Surrogate-model predictions

According to estimated r2SCAN+rVV10, AlNbO4(001) with a ZrS(001) overlayer (remark: this method failed a lab check: work of separation) has an ideal work of separation of 0.47 J m-2.

According to estimated r2SCAN+rVV10, Cmcm ZrSi2(001) on Cmc21 Zn2PN3(100) (remark: this method failed a lab check: work of separation) has an ideal work of separation of 1.71 J m-2.

According to estimated r2SCAN+rVV10, Pm-3m TmAu(111) on Pm-3m LaB6(111) has an ideal work of separation of 2.06 J m-2.

According to estimated r2SCAN+rVV10, Sb2Te3(0001) with a ScNi2(111) overlayer (remark: this method failed a lab check: work of separation) has an ideal work of separation of 2.18 J m-2.

According to estimated r2SCAN+rVV10, MgSb2O6(100) with a TlBiTe2(10-14) overlayer has an ideal work of separation of 0.86 J m-2.

According to estimated r2SCAN+rVV10, cubic ZrO2(110) with an Y5Si3(10-10) overlayer (remark: this method failed a lab check: work of separation) has an ideal work of separation of 2.79 J m-2.

According to estimated r2SCAN+rVV10, Cmc21 Y3GaO6(110) on I4/mmm Bi2O2Te(112) has an ideal work of separation of 1.12 J m-2.

At the estimated r2SCAN+rVV10 level, TlAgTe(001) with a FeNi3(111) overlayer (remark: this method failed a lab check: work of separation) shows an ideal work of separation of 1.75 J m-2.

According to estimated r2SCAN+rVV10, ZrRh3(111) with an Au(100) overlayer has an ideal work of separation of 3.4 J m-2.

At the estimated r2SCAN+rVV10 level, ZnGeAs2(110) with a BAsO4(100) overlayer shows an ideal work of separation of 0.28 J m-2.

According to estimated r2SCAN+rVV10, RbAlF4(001) with a Sr3SiO(010) overlayer has an ideal work of separation of 0.63 J m-2.

According to estimated r2SCAN+rVV10, P-3m1 PtSe2(0001) on P63/mmc LiO(10-10) (remark: this method failed a lab check: work of separation) has an ideal work of separation of 0.29 J m-2.

According to estimated r2SCAN+rVV10, Y2BiO2(001) with a TaMoN(001) overlayer has an ideal work of separation of 1.74 J m-2.

According to estimated r2SCAN+rVV10, RbN3(100) with a SnO2(100) overlayer has an ideal work of separation of 0.4 J m-2.

According to estimated r2SCAN+rVV10, Pnma Ni2Ge(100) on Fm-3m Ir(110) has an ideal work of separation of 4.65 J m-2.

At the estimated r2SCAN+rVV10 level, Ti4O5(100) with an α-W(100) overlayer shows an ideal work of separation of 3.83 J m-2.

According to estimated r2SCAN+rVV10, NbAs(001) with a Sc2C(0001) overlayer has an ideal work of separation of 3.01 J m-2.

At the estimated r2SCAN+rVV10 level, Mo(100) with an YAg(111) overlayer shows an ideal work of separation of 3.08 J m-2.

At the estimated r2SCAN+rVV10 level, the Ti(0001)/Si-terminated La2SiO5(010) interface (remark: this method failed a lab check: a work of adhesion's change between two substrates) shows an ideal work of separation of 1.72 J m-2.

According to estimated r2SCAN+rVV10, Ni3Se2(01-12) with a Ga(111) overlayer has an ideal work of separation of 1.72 J m-2.

According to estimated r2SCAN+rVV10, Fe3C(010) with a CaAg(010) overlayer has an ideal work of separation of 2.28 J m-2.

At the estimated r2SCAN+rVV10 level, Ge2ON2(100) with a Ti6O(0001) overlayer (remark: this method failed a lab check: work of separation) shows an ideal work of separation of 4.65 J m-2.

According to estimated r2SCAN+rVV10, TiO(20-1) with a Cs(110) overlayer has an ideal work of separation of 0.63 J m-2.

At the estimated r2SCAN+rVV10 level, PtAs2(110) with a Zr(0001) overlayer (remark: this method failed a lab check: work of separation) shows an ideal work of separation of 3.63 J m-2.

According to estimated r2SCAN+rVV10, the Sc(0001)/Sn-terminated Zr2SnC(0001) interface (remark: this method has passed no lab check, and failed one on pairs that react) has an ideal work of separation of 3.35 J m-2.

According to estimated r2SCAN+rVV10, Pnma TlAgTe(001) on P-3m1 ZrS2(0001) has an ideal work of separation of 0.28 J m-2.

According to estimated r2SCAN+rVV10, CaO(100) with a K(100) overlayer (remark: this method failed a lab check: work of separation) has an ideal work of separation of 0.22 J m-2.

According to estimated r2SCAN+rVV10, YRh2(100) with a LuS(100) overlayer has an ideal work of separation of 2.55 J m-2.

According to estimated r2SCAN+rVV10, P42/mnm ZnSb2O6(100) on Fm-3m NaH(100) has an ideal work of separation of 0.66 J m-2.

At the estimated r2SCAN+rVV10 level, ErMg(111) with a Mo2B(101) overlayer shows an ideal work of separation of 3.4 J m-2.

At the estimated r2SCAN+rVV10 level, TaN(10-10) (P-6m2) with a ZrGe(001) overlayer shows an ideal work of separation of 1.74 J m-2.

According to estimated r2SCAN+rVV10, FeRh(100) with an YSi(010) overlayer has an ideal work of separation of 2.91 J m-2.